Predictions of a model fitted to DFT for materials that may not exist (not first-principles results):

Ga2AsSb with an amorphous TixSi1−xO2 (x = 0.6) overlayer was studied in ML-r2SCAN with hybrid band edges (remark: a learned potential made the glass; this method failed a lab check), where its electron barrier equals 1.66 eV.
amorphous Dy0.8Si0.2O1.6 on InAs was studied in ML-r2SCAN with hybrid band edges (remark: a learned potential made the glass; this method failed a lab check; 4f levels left out), where its electron barrier equals 3.51 eV.
3C-SiC with an amorphous ZrxTi1−xO2 (x = 0.6) overlayer was studied in ML-r2SCAN with hybrid band edges (remark: a learned potential made the glass; this method failed a lab check), where its electron barrier equals 1.27 eV.
Within ML-r2SCAN with hybrid band edges, 4H-SiC with an amorphous Sc0.7Zn0.3O0.82N0.35 overlayer (remark: a learned potential made the glass; this method failed a lab check) is found to have an electron barrier of -0.20 eV.
amorphous Hf0.6Si0.4O1.22N0.52 on monolayer MoS2 was studied in ML-r2SCAN with hybrid band edges (remark: a learned potential made the glass; this method failed a lab check), where its electron barrier equals 1.98 eV.
Within ML-r2SCAN with hybrid band edges, Ge with an amorphous Si0.6Ba0.4O0.97N0.42 overlayer (remark: a learned potential made the glass; this method failed a lab check) is found to have an electron barrier of 2.69 eV.
Within ML-r2SCAN with hybrid band edges, InGaAs2 with an amorphous Ca2B2S5 overlayer (remark: a learned potential made the glass; this method failed a lab check) is found to have an electron barrier of 2.76 eV.
Si with an amorphous CaO overlayer was studied in ML-r2SCAN with hybrid band edges (remark: a learned potential made the glass; this method failed a lab check), where its electron barrier equals 1.05 eV.
4H-SiC with an amorphous Ti0.7Sc0.3O1.85 overlayer was studied in ML-r2SCAN with hybrid band edges (remark: a learned potential made the glass; this method failed a lab check), where its electron barrier equals -0.32 eV.
Within ML-r2SCAN with hybrid band edges, amorphous Sm2O3 on GaP (remark: a learned potential made the glass; this method failed a lab check; 4f levels left out) is found to have an electron barrier of 0.97 eV.
4H-SiC with an amorphous Er2Mg2O5 overlayer was studied in ML-r2SCAN with hybrid band edges (remark: a learned potential made the glass; this method failed a lab check; 4f levels left out), where its electron barrier equals -0.06 eV.
4H-SiC with an amorphous ZrxSn1−xO2 (x = 0.7) overlayer was studied in ML-r2SCAN with hybrid band edges (remark: a learned potential made the glass; this method failed a lab check), where its electron barrier equals -0.29 eV.